Estimates from a network trained on simulations for known or invented materials (not calculations).

| crystal | space group | case | functional | remark | valence band maximum below the vacuum level [eV] |
|---|---|---|---|---|---|
| HfLa2O5 | P21/c, no. 14 | (011) slab | ML-DFT (r2SCAN) | - | 5.67 |
| F6MgSrV | Cm, no. 8 | (100) slab | ML-DFT (r2SCAN) | - | 3.35 |
| PbSnP4N8 | Cm | (31-1) surface | ML-r2SCAN+rVV10 | - | 5.47 |
| MoNi3O9Zr2 | P63/mmc, no. 194 | (11-20) slab | ML-DFT (r2SCAN) | - | 4.81 |
| AuBaO2 | C2/m, no. 12 | (10-1) slab | ML-DFT (r2SCAN) | - | 3.95 |
| KSmTe2 | R-3m, no. 166 | (10-14) slab | ML-r2SCAN+rVV10 | 4f levels left out | 4.82 |
| O4SiSr2 | Pbam, no. 55 | (101) slab | ML-DFT (r2SCAN) | - | 3.91 |
| SnTe4Tl2 | Pnma, no. 62 | (111) slab | ML-r2SCAN+rVV10 | - | 4.80 |
| NaInS2 | R-3m | (01-12) surface | ML-r2SCAN+rVV10 | - | 6.21 |
| O4PtZn2 | P21, no. 4 | (10-1) slab | ML-DFT (r2SCAN) | - | 5.69 |
| Au3HO8Se2 | C2/m, no. 12 | (10-1) slab | ML-DFT (r2SCAN) | - | 6.43 |
| ordered Hg0.25Zn0.75Te | Pmn21, no. 31 | (010) slab | ML-DFT (r2SCAN) | - | 5.29 |
| MnPt2O6 | P-31m | (2-1-11) surface | ML-DFT (PBEsol) | - | 6.48 |
| Al8GeIn8O32Zn7 | Fmm2, no. 42 | (110) slab | ML-DFT (r2SCAN) | - | 5.24 |
| Al2NiO17V7 | P63cm, no. 185 | (11-20) slab | ML-r2SCAN+U | - | 5.44 |
| CaMgGeSiN4 | Pc | (010) surface | ML-DFT (r2SCAN) | - | 4.30 |